Estimated by a model fitted to DFT

tetragonal W<sub>2</sub>B(101)/trigonal Sc<sub>2</sub>C(0001) by ML-r2SCAN+rVV10 -> work of interfacial separation 3.75 J m-2
P-31c Ti6O(0001) on P4/mmm TiAl(001) by ML-r2SCAN+rVV10 -> work of interfacial separation 4.42 J m-2
AlB2-type YSi<sub>2</sub>(11-20)/orthorhombic Ag<sub>2</sub>O<sub>3</sub>(110) by ML-r2SCAN+rVV10 (remark: this method failed a lab check: work of separation) -> work of interfacial separation 6.34 J m-2
orthorhombic YGe<sub>3</sub>(010)/L21 Co<sub>2</sub>FeAl(110) by ML-r2SCAN+rVV10 -> work of interfacial separation 3.62 J m-2
R-3m Bi4Se3(0001) on P6/mmm BaAg5(10-10) by ML-r2SCAN+rVV10 -> work of interfacial separation 1.35 J m-2
delafossite PtCoO<sub>2</sub>(01-12)/orthorhombic NbB(111) by ML-r2SCAN+rVV10 -> work of interfacial separation 3.26 J m-2
orthorhombic perovskite NaMgF<sub>3</sub>(010)/orthorhombic antiperovskite Ba<sub>3</sub>GeO(010) by ML-r2SCAN+rVV10 -> work of interfacial separation 0.85 J m-2
cubic CaSe(100)/hexagonal SrCuAs(10-10) by ML-r2SCAN+rVV10 -> work of interfacial separation 0.84 J m-2
P-6m2 GaSe(0001) on P63/mmc ScAl3C3(0001) by ML-r2SCAN+rVV10 -> work of interfacial separation 0.85 J m-2
fcc Ni(100)/ε-Cu<sub>15</sub>Si<sub>4</sub>(100) by ML-r2SCAN+rVV10 -> work of interfacial separation 4 J m-2
Cmcm BaZnOS(010) on P63/mmc LiO(10-10) by ML-r2SCAN+rVV10 -> work of interfacial separation 0.42 J m-2
Pnnm OsAs2(101) on Fm-3m CaSe(100) by ML-r2SCAN+rVV10 -> work of interfacial separation 0.73 J m-2
Li(110) on Ti-ended CaTiO3(010) (orthorhombic perovskite structure) by ML-r2SCAN+rVV10 (remark: this method failed a lab check: a work of adhesion's change between two substrates) -> work of separation (WoS) 1.91 J m-2
orthorhombic Ru<sub>5</sub>Si<sub>3</sub>(110)/tetragonal InGaP<sub>2</sub>(100) [zincblende (110)] by ML-r2SCAN+rVV10 (remark: this method failed a lab check: work of separation) -> work of interfacial separation 2.89 J m-2
C15 ScNi<sub>2</sub>(100)/cubic ScPt(110) by ML-r2SCAN+rVV10 -> work of interfacial separation 3.06 J m-2
cubic LuMg(111)/cubic InSb(110) by ML-r2SCAN+rVV10 (remark: this method failed a lab check: work of separation) -> work of interfacial separation 2.31 J m-2
cubic Cs<sub>2</sub>SnCl<sub>6</sub>(100)/cubic SnTe(100) by ML-r2SCAN+rVV10 -> work of interfacial separation 0.17 J m-2
hexagonal LaCu<sub>2</sub>(10-11)/hexagonal ScTe(10-10) by ML-r2SCAN+rVV10 -> work of interfacial separation 0.83 J m-2
fcc Au(110)/orthorhombic BaAg<sub>2</sub>(011) by ML-r2SCAN+rVV10 -> work of interfacial separation 1.93 J m-2
hexagonal SrAg<sub>5</sub>(10-10)/hexagonal MoTe<sub>2</sub>(0001) by ML-r2SCAN+rVV10 (remark: this method failed a lab check: work of separation) -> work of interfacial separation 0.89 J m-2
cubic DyH<sub>2</sub>(110)/C15 ZrW<sub>2</sub>(110) by ML-r2SCAN+rVV10 -> work of interfacial separation 2.91 J m-2
L12 Ni<sub>3</sub>Si(110)/orthorhombic K<sub>2</sub>PtS<sub>2</sub>(011) by ML-r2SCAN+rVV10 (remark: this method failed a lab check: work of separation) -> work of interfacial separation 1.57 J m-2
cubic CoGa(110)/cubic LaPb<sub>3</sub>(110) by ML-r2SCAN+rVV10 -> work of interfacial separation 1.86 J m-2
fluorite ThO<sub>2</sub>(111)/PuBr3-type DyCl<sub>3</sub>(021) by ML-r2SCAN+rVV10 -> work of interfacial separation 0.5 J m-2
P4/mmm FeNi(101) on P63/mmc Dy(0001) by ML-r2SCAN+rVV10 -> work of interfacial separation 3.39 J m-2
cubic Ti<sub>2</sub>C(100)/cubic Hg<sub>3</sub>S<sub>2</sub>Cl<sub>2</sub>(100) by ML-r2SCAN+rVV10 (remark: this method failed a lab check: work of separation) -> work of interfacial separation 3.34 J m-2
body-centered tetragonal In(110)/orthorhombic perovskite NaMgF<sub>3</sub>(101) by ML-r2SCAN+rVV10 (remark: this method failed a lab check: work of separation) -> work of interfacial separation 0.31 J m-2
monoclinic Pd<sub>5</sub>B<sub>2</sub>(201)/cubic MgPd(100) by ML-r2SCAN+rVV10 -> work of interfacial separation 2.95 J m-2
orthorhombic Cu<sub>3</sub>Sn(100)/bcc V(100) by ML-r2SCAN+rVV10 -> work of interfacial separation 3.2 J m-2
Pm-3m VIr3(100) on Fm-3m CaO(100) by ML-r2SCAN+rVV10 (remark: this method failed a lab check: work of separation) -> work of interfacial separation 1.42 J m-2
hexagonal Tm(0001)/NaCl-type ThGe(100) by ML-r2SCAN+rVV10 -> work of interfacial separation 2.39 J m-2
P63/mmc ZrNi3(0001) on P-31m CaSb2O6(11-20) by ML-r2SCAN+rVV10 (remark: this method failed a lab check: work of separation) -> work of interfacial separation 3.19 J m-2